Provenance: each value below was estimated by a machine-learned model emulating the named method, and none was calculated or measured. Some random noise has been added.

Result for the v_Ge-Na_i associate in zincblende SiGe (F-43m, cubic, an ordered alloy), ML-estimated HSE06 hybrid DFT level, E_bind for neutral pair from neutral constituents (isolated defects minus complex): 1.5 eV.
The entry for Pt (111)/andalusite-type Al₂SiO₅ (001) with an amount of S equivalent to 1/3 ML between film and substrate (remark: this method failed a lab check: a work of adhesion's change between two substrates) records the ML-estimated r2SCAN+rVV10 interfacial work of separation as 0.7 J/m^2.
With exchange and correlation described by ML-estimated HSE06 hybrid DFT, the binding energy Eb (neutral defects, positive = bound) for interstitial F next to interstitial N in zinc-blende GaSb (F-43m) is 2.23 eV.
The ML-estimated HSE06 hybrid DFT functional places the binding energy (positive if they attract) (between neutral defects) for the complex formed by an O-for-Ge substitution and a Be-for-Si substitution in zinc-blende SiGe (F-43m, ordered alloy structure) at 1.8 eV.
Going by ML-estimated HSE06 hybrid DFT, the E_bind (isolated defects minus complex) for neutral defects for niobium at an interstitial site paired with a tungsten-on-germanium substitution in zinc-blende SiGe (compositionally ordered alloy) should be 2.26 eV.
Method: ML-estimated HSE06 hybrid DFT; property: binding energy Eb (neutral pair from neutral constituents, energy released on pairing); structure: the (Fe_Ge–Hf_i) defect complex in diamond-cubic Ge; value: 2.5 eV.
For one Ge atom in place of a host Si atom located at the Si (111)/Hf₅Ge₃ (Mn5Si3 type) boundary (remark: an idealized interface), the interface segregation energy (lowest-energy interface site minus semiconductor bulk site) at the ML-estimated r2SCAN meta-GGA level of theory is -0.1 eV.
Note that the ML-estimated HSE06 hybrid DFT binding energy (positive if they attract) (between neutral defects) for a substitutional Ru impurity complexed with Zn in an interstitial position in Si is 2.1 eV.
This section concerns the Ni (001)/TiO2-ended cubic perovskite-type SrTiO₃ (001) stack with 3/4 ML of N between the layers (remark: not checked against measurements), whose relaxed work of separation in ML-estimated r2SCAN meta-GGA is 0.34 J/m^2.
System: the complex formed when a single Hf interstitial joins a vacancy with one S on neighbouring lattice sites in α-Ge (remark: all defects neutral); functional: ML-estimated HSE06 hybrid DFT; interstitial-to-cluster binding energy: 3.44 eV.
The relaxed separation work that ML-estimated r2SCAN meta-GGA assigns to Sn (100) on Hf-ended orthorhombic perovskite-type SrHfO₃ (101) with F at an areal density of 12.1 nm^-2 where the two meet (remark: not checked against measurements) is 1.12 J/m^2.
Density functional theory with ML-estimated r2SCAN meta-GGA puts the relaxed separation energy per unit area for the Rh (111)/Si-ended X1 oxyorthosilicate-type La₂SiO₅ (010) junction incorporating 8.1e14 atoms/cm² of Mn (remark: not checked against measurements) at 1.1 J/m^2.
What does ML-estimated r2SCAN meta-GGA give for the dopant segregation energy (positive if the dopant prefers the semiconductor interior to every interface site) of an extra Ti atom between lattice sites at the junction of amorphous Tb₂O₃ and Si (100) (remark: an idealized interface; a learned potential made the glass)? -3.2 eV.
